Surrogate-model predictions

A defect pair of fluorine substituting for arsenic and an interstitial chlorine atom (F_As–Cl_i) in zinc-blende gallium(III) arsenide was studied in ML-estimated HSE, where its binding energy (positive if they attract) (Fermi level at mid-gap) equals 2.2 eV. Within estimated HSE, a defect pair of copper substituting for silicon and tin substituting for silicon (Cu_Si–Sn_Si) in hafnon (hafnium orthosilicate) is found to have a binding energy (positive if they attract) (Fermi level at mid-gap) of 0.11 eV. Within ML-predicted HSE, a chromium-vacancy complex (Cr_Si–V_Si) in elemental silicon-I is found to have a binding energy (positive if they attract) (Cr_Si(0) + v_Si(-2) → Cr_Si–v_Si(-2)) of 2.08 eV. A defect pair of chlorine substituting for sulfur and tungsten substituting for zinc (Cl_S–W_Zn) in sphalerite (zinc(II) sulfide) was studied in estimated HSE, where its binding energy (positive if they attract) (Cl_S(+1) + W_Zn(+2) → Cl_S–W_Zn(+3)) equals -0.92 eV. Within surrogate HSE, a defect pair of niobium substituting for silicon and an interstitial nitrogen atom (Nb_Si–N_i) in zirconium orthosilicate (I4_1/amd) is found to have a binding energy (positive if they attract) (Nb_Si(+1) + N_i(-1) → Nb_Si–N_i(0)) of 1.31 eV. Within surrogate HSE, a defect pair of magnesium substituting for silicon and antimony substituting for germanium (Mg_Si–Sb_Ge) in zinc-blende SiGe (ordered alloy phase) is found to have a binding energy (positive if they attract) (Mg_Si(-2) + Sb_Ge(+1) → Mg_Si–Sb_Ge(-1)) of 0.97 eV. A defect pair of zirconium substituting for titanium and a titanium-site vacancy (Zr_Ti–V_Ti) in anatase titania (I4_1/amd) was studied in ML-estimated HSE, where its binding energy (positive if they attract) (Fermi level at mid-gap) equals 0.15 eV. A defect pair of fluorine substituting for selenium and molybdenum substituting for zinc (F_Se–Mo_Zn) in cubic zinc(II) selenide was studied in ML-estimated HSE, where its binding energy (positive if they attract) (F_Se(+1) + Mo_Zn(+1) → F_Se–Mo_Zn(+2)) equals 0 eV. Within ML-HSE, a defect pair of an aluminum-site vacancy and an interstitial lithium atom (V_Al–Li_i) in α-aluminium oxide (R-3c) is found to have a binding energy (positive if they attract) (v_Al(-2) + Li_i(+1) → v_Al–Li_i(-1)) of 2.62 eV. Within ML-predicted HSE, a defect pair of niobium substituting for hafnium and niobium substituting for hafnium (Nb_Hf–Nb_Hf) in monoclinic hafnium dioxide is found to have a binding energy (positive if they attract) (Nb_Hf(-1) + Nb_Hf(-1) → Nb_Hf–Nb_Hf(-2)) of -0.09 eV. Within surrogate HSE, a defect pair of sodium substituting for gallium and a gallium interstitial (Na_Ga–Ga_i) in beta-gallia is found to have a binding energy (positive if they attract) (between neutral defects) of 8.06 eV. A defect pair of indium substituting for lanthanum and an oxygen interstitial (In_La–O_i) in A-lanthanum(III) oxide was studied in ML-predicted HSE, where its binding energy (positive if they attract) (between neutral defects) equals 0.14 eV.